A fitted model's guesses for materials that may not exist (not calculations):

an ML model of a dielectric-dependent hybrid + spin-orbit coupling run on LaY0.75Al0.25O3–LaSc0.75Al0.25O3 heterointerface grown on NaTa0.5Nb0.5O3(001) (remark: this method failed a lab check) finished: hole barrier from LaAl0.25Y0.75O3 into LaAl0.25Sc0.75O3 = 0.00 eV
an ML model of a dielectric-dependent hybrid + spin-orbit coupling run on β-AlIn0.25Ga0.75O3/β-In0.25Ga1.75O3 on β-AlIn0.25Ga0.75O3(010) (remark: this method failed a lab check) finished: hole barrier from β-AlIn0.25Ga0.75O3 into β-In0.25Ga1.75O3 = -0.06 eV
an ML model of a dielectric-dependent hybrid + spin-orbit coupling run on SrTiO3–Ca0.5Ba0.5TiO3 heterointerface grown on SrTiO3(001) (remark: this method failed a lab check) finished: hole barrier from SrTiO3 into Ba0.5Ca0.5TiO3 = 0.05 eV
an ML model of a dielectric-dependent hybrid + spin-orbit coupling run on BaTiO3–CaZrO3 heterointerface grown on Na0.5Ag0.5SbO3(001) (remark: this method failed a lab check) finished: hole barrier from BaTiO3 into CaZrO3 = 0.75 eV
an ML model of a dielectric-dependent hybrid + spin-orbit coupling run on LaScO3/CaSn0.25Ge0.75O3 on BaTiO3(001) (remark: this method failed a lab check) finished: hole barrier from LaScO3 into CaSn0.25Ge0.75O3 = 0.35 eV
an ML model of a dielectric-dependent hybrid + spin-orbit coupling run on SrTi0.25Hf0.75O3–Sr0.5Ba0.5ZrO3 heterointerface grown on SrTiO3(001) (remark: this method failed a lab check) finished: hole barrier from SrHf0.75Ti0.25O3 into Ba0.5Sr0.5ZrO3 = 0.13 eV
an ML model of a dielectric-dependent hybrid + spin-orbit coupling run on LaAl0.25Y0.75O3/LaLuO3 on KTaO3(001) (remark: this method failed a lab check) finished: hole barrier from LaAl0.25Y0.75O3 into LaLuO3 = -0.32 eV
an ML model of a dielectric-dependent hybrid + spin-orbit coupling run on BiAl0.5Sc0.5O3/AgNbO3 on LSAT(001) (remark: this method failed a lab check) finished: hole barrier from BiAl0.5Sc0.5O3 into AgNbO3 = -0.20 eV
an ML model of a dielectric-dependent hybrid + spin-orbit coupling run on BaTiO3–KSb0.5Nb0.5O3 heterointerface grown on K0.5Na0.5NbO3(001) (remark: this method failed a lab check) finished: hole barrier from BaTiO3 into KNb0.5Sb0.5O3 = 0.70 eV
an ML model of a dielectric-dependent hybrid + spin-orbit coupling run on BaTi0.5Zr0.5O3–BiLuO3 heterointerface grown on GdScO3(001) (remark: this method failed a lab check) finished: hole barrier from BaZr0.5Ti0.5O3 into BiLuO3 = -1.27 eV
an ML model of a dielectric-dependent hybrid + spin-orbit coupling run on β-Ga0.5Al1.5O3–β-In0.25Al0.75GaO3 heterointerface grown on β-In0.5Ga1.5O3(010) (remark: this method failed a lab check) finished: hole barrier from β-Al1.5Ga0.5O3 into β-Al0.75In0.25GaO3 = -0.13 eV
an ML model of a dielectric-dependent hybrid + spin-orbit coupling run on NaTaO3–BaZrO3 heterointerface grown on LSAT(001) (remark: this method failed a lab check) finished: hole barrier from NaTaO3 into BaZrO3 = -0.18 eV